Calculated results with some random noise added

Calculations on one Ti atom in place of a host Hf atom adjacent to the Li interstitial in m-HfO2 with approximate HSE06 yield a ε(+1/0) above the valence band maximum of 3.72 eV.